compound & symmetry & theory & static dielectric constant ε$_0$ \\
\hline
AcSbS3 & P21/c & ML-r2SCAN and r2SCAN+rVV10 & 15.4 \\